Surrogate-model predictions

| Formula | Functional | Ideal work of separation (W$_{sep}$) [J m-2] |
|---|---|---|
| Fm-3m Al(100) on P63/mmc ScTe(10-10) | ML-estimated r²SCAN+rVV10 | 0.57 |
| Pnnm NiSb2(101) on P4/mmm MnAl(001) | ML-estimated r²SCAN+rVV10 | 2.45 |